Predictions of a model fitted to DFT for materials that may not exist (not simulated directly):

[ML-r²SCAN] LiZn4Ag4GeAu5 [Pm]: intraband plasma frequency = 6.10 eV
[ML-r²SCAN] BaSr5Co2Rh [R3]: intraband plasma frequency = 1.49 eV
[ML-r²SCAN] Ag2SnSe2 [C2/m]: intraband plasma frequency = 1.15 eV
[ML-r²SCAN] PdAu8Ga2 [P-1]: intraband plasma frequency = 5.84 eV